Neural-network predictions for real and hypothetical materials (not first-principles results):

Crystal	Space group	Case	Functional	Remark	Result
orthorhombic GeB2Te4	Cccm	-	ML-r²SCAN	-	electron effective mass 0.31 electron masses
Bi2Se3(0001) [R-3m]/NbBO4(110) [I41/amd] heterojunction, fit 2	-	-	ML-r2SCAN+rVV10 with HSE06 band edges	-	valence offset (film less substrate) 3.37 eV
KNaTiSn3F12	C2/m	-	ML-r²SCAN	-	electronic permittivity 2.77
Na2ZrI6	P-31m	(0001) surface, from the bulk band edges	ML-HSE06	-	ionization energy 6.95 eV
monolayer GaTe on Sb(0001)	-	-	ML-r2SCAN+rVV10 with HSE06 band edges	this method failed a lab check	electron barrier 0.53 eV
monoclinic Cu2HgSnTeSe3	Cm	(001) face	ML-r²SCAN	-	surface energy 0.27 J/m²
cubic PuTh3Te2S6	Fm-3m	(110) face, from the bulk band edges	ML-r²SCAN	-	ionization energy 5.52 eV
Ir(100) contact to ML WSSe (Se side down)	-	-	ML-r2SCAN+rVV10 with HSE06 band edges	this method failed a lab check	electron barrier 1.12 eV
orthorhombic SeMnP2	Pmc21	-	ML-r²SCAN	-	bulk modulus 59 GPa
tetragonal Ta4CoGe	P4/mcc	-	ML-r²SCAN	-	bulk modulus 224 GPa
orthorhombic InGa2AlO6	Pbca	for T = 300 K	ML-r²SCAN	-	isotopically pure lattice thermal conductivity 6.9 W/(m K)
amorphous Y53Si40Ti7 oxynitride with 15% N	-	-	an ML model of a learned potential	-	density 4.15 g/cm³
bromine in silver at 800 K	-	-	ML-r²SCAN	-	free energy of segregation to grain boundaries -0.50 eV
orthorhombic TiCrB4	Immm	-	ML-r²SCAN	-	phonon-limited resistivity at 300 K 14.5 μΩ cm
graphite contact to ML SnO	-	-	ML-r2SCAN+rVV10 with HSE06 band edges	this method failed a lab check	electron barrier 2.38 eV
trigonal Hf4TcPd7Pt6S	P-31m	-	ML-PBEsol	-	estimated band gap 0.00 eV
indium in copper at 500 K	-	-	ML-r²SCAN	-	free energy of segregation to grain boundaries -0.56 eV
orthorhombic Li2Te2	Pbam	-	ML-r²SCAN	-	shear modulus 11.9 GPa
Co3Cr on ZrO2	-	-	ML-r²SCAN	a learned potential made the glass	unrelaxed work of separation 2.33 J/m²
TiTe2 contact to ML PdSe2	-	-	ML-r2SCAN+rVV10 with HSE06 band edges	this method failed a lab check	electron barrier 1.28 eV
Hf(0001) on Bi2O3(010) (bismite structure)	-	-	ML-r2SCAN+rVV10 with HSE06 band edges	-	electron barrier 1.07 eV
ScTa on ZrO2, with 2 interfacial O atoms per nm²	-	-	ML-r²SCAN	a learned potential made the glass; this method failed a lab check	effective work function 3.56 eV
MgCdAu2F12	P4/ncc	at 300 K	ML-r²SCAN	-	isotopically pure lattice thermal conductivity 1.41 W/(m K)
Cd(0001) coating on AlN(11−20)	-	-	ML-r2SCAN+rVV10 with HSE06 band edges	-	electron barrier 2.71 eV